LiTlMg$_{6}$O$_{8}$ [#225], hydrogen interstitial by ML-HSE06 hybrid DFT (remark: further charges may be stable) → donor level (+/0) above E$_{v}$ 3.6 eV
orthorhombic Sc$_{2}$Mo$_{3}$O$_{12}$, chlorine replacing oxygen by ML-r2SCAN with HSE06 band edges (remark: further charges may be stable) → donor level (+/0) above E$_{v}$ 3.9 eV
Li$_{2}$SbSe$_{3}$ [#2], germanium replacing antimony by ML-r2SCAN with HSE06 band edges (remark: further charges may be stable) → donor level (+/0) above E$_{v}$ 0.6 eV
CaZnO$_{2}$ [#33], aluminum replacing zinc by ML-HSE06 hybrid DFT (remark: further charges may be stable) → donor level (+/0) above E$_{v}$ 3.8 eV
ZnPbO3 [R3c], I on O's site by ML-HSE06 hybrid DFT (remark: further charges may be stable) → donor level (+/0) above E$_{v}$ 1.5 eV
Mg4CdS5 [I-4m2], Al on Mg's site by ML-DD-RSH-CAM (remark: further charges may be stable) → donor level (+/0) above E$_{v}$ 4.6 eV
Zn$_{2}$GeSiP$_{4}$ [#82], erbium replacing zinc by ML-r2SCAN with HSE06 band edges (remark: further charges may be stable; 4f levels left out) → donor level (+/0) above E$_{v}$ 1.8 eV
SrAg$_{2}$SeS [#108], iodine replacing selenium by ML-HSE06 hybrid DFT (remark: further charges may be stable) → donor level (+/0) above E$_{v}$ 1.6 eV
KNa$_{2}$BiO$_{4}$ [#13], antisite potassium on the oxygen sublattice by ML-DD-RSH-CAM (remark: further charges may be stable) → donor level (+/0) above E$_{v}$ 3.4 eV
Cu$_{2}$HgSiTe$_{3}$S [#8], magnesium replacing copper by ML-r2SCAN+rVV10 with HSE06 band edges (remark: further charges may be stable) → donor level (+/0) above E$_{v}$ 0.8 eV
BeSnAs$_{2}$ [#122], aluminum replacing beryllium by ML-HSE06 hybrid DFT (remark: further charges may be stable) → donor level (+/0) above E$_{v}$ 1.3 eV
ordered AlSb$_{0.25}$P$_{0.75}$ [#215], silicon replacing aluminum by ML-r2SCAN+rVV10 with HSE06 band edges (remark: further charges may be stable) → donor level (+/0) above E$_{v}$ 1.3 eV